## ZnBaTeO5 (space group C2/c, no. 15)
ML-HSE06 results
static dielectric constant: 11.7

## ordered CdTe0.5S0.5 (space group P3m1, no. 156)
ML-r2SCAN and r2SCAN+rVV10 results
static dielectric constant: 10.1

## BiCdMnSc2O8 (space group Immm, no. 71)
ML-r2SCAN results
static dielectric constant: 29.5

## Mg19Ca2As11P3 (space group I41/a, no. 88)
ML-r2SCAN and r2SCAN+rVV10 results
static dielectric constant: 18.3

## Fe2CsF6 (space group Pnma, no. 62)
ML-r2SCAN+U and HSE06 results
static dielectric constant: 8.5

## C7H5N3O6 (space group P-1)
ML-r2SCAN results
static dielectric constant: 4.74

## ordered CaMg0.5Zn0.5Ge2O6 (space group C2, no. 5)
ML-r2SCAN+U and HSE06 results
static dielectric constant: 10.5

## Al4BaSb2O12 (space group I4/m, no. 87)
ML-r2SCAN results
static dielectric constant: 11.2

## Cd2Al2Mg3Te8 (space group Pm, no. 6)
ML-r2SCAN and r2SCAN+rVV10 results
static dielectric constant: 8.8

## TaAuCa2O6 (space group P21/m, no. 11)
ML-r2SCAN and HSE06 results
static dielectric constant: 23.0

## InRh3Te2S3 (space group P1)
ML-r2SCAN and r2SCAN+rVV10 results
static dielectric constant: 28.3

## Cu2Sc2Hg2BaGeO10 (space group Cm, no. 8)
ML-r2SCAN+U, with HSE06's ε∞ results
static dielectric constant: 15.3

## Ga10CaO16 (space group R3m, no. 160)
ML-r2SCAN results
static dielectric constant: 13.5

## Ni2P2O7 (space group C2/m)
ML-r2SCAN+U, with HSE06's ε∞ results
static dielectric constant: 8.6

## Co2VY2LaSr3O12 (space group P21, no. 4)
ML-r2SCAN+U and HSE06 results
static dielectric constant: 25.7

## Sn3BaS4 (space group P42/mnm, no. 136)
ML-r2SCAN and r2SCAN+rVV10 results
static dielectric constant: 35.7

## lanthanum orthoferrite (LaFeO3) (space group P63cm, no. 185)
ML-r2SCAN results
static dielectric constant: 21.2

## SnAg5SbSe5O (space group P-1, no. 2)
ML-r2SCAN and r2SCAN+rVV10 results
static dielectric constant: 18.5

## In4La2Ba6O15 (space group P2/c, no. 13)
ML-r2SCAN results
static dielectric constant: 26.2

## Cd2BaLi6O6 (space group R-3, no. 148)
ML-r2SCANh results
static dielectric constant: 14.6

## Sr2BN2Cl (space group Pnma, no. 62)
ML-r2SCAN results
static dielectric constant: 8.7

## Cd3BeRb8Si4O16 (space group P1, no. 1)
ML-r2SCAN and HSE06 results
static dielectric constant: 8.1

## Na2Ti6S13 (space group C2/m)
ML-r2SCANh results
static dielectric constant: 58.3

## HgSnCaBrCl (space group P-6, no. 174)
ML-r2SCAN results
static dielectric constant: 16.8